Estimates for ideal, clean interfaces

Im-3m Cr(100) on F-43m NbRuSb(110) | ML-r²SCAN+rVV10 (remark: this method failed a lab check: work of separation) | separation work: 2.66 J/m2
Ag(001) on CeO₂(110) | ML-r²SCAN+rVV10 (remark: this method failed a lab check: a work of adhesion's change between two substrates) | ideal work of separation (W_sep): 0.94 J/m2
I41md TaP(101) on Fm-3m NaF(100) | ML-r²SCAN+rVV10 (remark: this method failed a lab check: work of separation) | separation work: 0.36 J/m2
TiSi₂(010) (Cmcm)/InSe(0001) (R3m) junction | ML-r²SCAN+rVV10 (remark: this method failed a lab check: work of separation) | separation work: 1.05 J/m2
Cs₂GeF₆(111) (Fm3̄m)/BP(111)B (F4̄3m) junction | ML-r²SCAN+rVV10 | separation work: 0.22 J/m2
C(0001) (P6₃/mmc)/ZnS(0001)A (P6₃mc) junction | ML-r²SCAN+rVV10 (remark: this method failed a lab check: work of separation) | separation work: 0.19 J/m2
Re(0001) (P6₃/mmc)/ThTe(110) (Pm3̄m) junction | ML-r²SCAN+rVV10 | separation work: 2.79 J/m2
Hf(0001) on zinc blende-structured SiC(110) | ML-r²SCAN+rVV10 (remark: this method failed its lab check) | ideal work of separation (W_sep): 4.1 J/m2
Nb₃Au(111) (Pm3̄n)/CaF₂(111) (Fm3̄m) junction | ML-r²SCAN+rVV10 (remark: this method failed a lab check: work of separation) | separation work: 1.02 J/m2
ZrW₂(110) (Fd3̄m)/GaP(100) (F4̄3m) junction | ML-r²SCAN+rVV10 (remark: this method failed a lab check: work of separation) | separation work: 4.49 J/m2
Li(110) (Im3̄m)/CsCl(110) (Pm3̄m) junction | ML-r²SCAN+rVV10 (remark: this method failed a lab check: work of separation) | separation work: 0.35 J/m2
Se(101̄0) (P3₁21)/SrS(100) (Fm3̄m) junction | ML-r²SCAN+rVV10 | separation work: 0.35 J/m2